| Formula | Symmetry | Case | Method | Remark | Result |
|---|---|---|---|---|---|
| InSnSb | P6$_3$mc | - | ML-r²SCAN+rVV10 | - | plasma frequency 5.45 eV |
| InF$_2$ | C2/m | - | ML-DFT (r2SCAN) | - | mean electron mass 0.58 m_e |
| BaGeTeO$_6$ | P$\bar{6}$c2 | N incorporated on the O sublattice | ML-r²SCAN with HSE06 band edges | further charges may be stable | transition level above valence band (+1/0) 1.34 eV |
| Ba$_3$YRu$_2$Se$_9$ | P6$_3$/mmc | (10$\bar{1}$2) face | ML-DFT (r2SCAN) | - | adsorption energy of H by r2SCAN -0.33 eV |
| Ti3Mo on amorphous ZrO2 with 7 O/nm² between them | - | - | ML-DFT (r2SCAN) | a learned potential made the glass; this method failed a lab check | effective work function 3.67 eV |
| SrHf$_2$Au$_3$ | P$\bar{3}$m1 | neutral vacancy on the Au sublattice, Au-rich | ML-DFT (r2SCAN) | - | defect formation energy 1.89 eV |
| Ba$_6$Y$_3$Ta$_3$S$_{20}$ | Cc | - | ML-DFT (r2SCAN) | without LO-TO splitting | top optical phonon 511 cm-1 |
| AuSb$_2$ contact to AlAs (110) | - | - | ML-r²SCAN with HSE06 band edges | this method failed a lab check | electron barrier 1.02 eV |
| Zr$_5$H$_6$Te$_4$ | I4/mmm | - | ML-DFT (r2SCAN) | - | shear modulus 28.6 GPa |
| LaAuGa$_4$ | P2/m | - | ML-hybrid DFT (HSE06) | - | predicted band gap 0.00 eV |
| NiGe contact to AlGaAs$_2$ (001) | - | - | ML-DFT (r2SCAN) | - | interface energy 1.19 J/m² |
| Ni (111) on top of paratellurite-type TeO$_2$ (100) | - | - | ML-r²SCAN+rVV10 with HSE06 band edges | - | electron barrier 1.95 eV |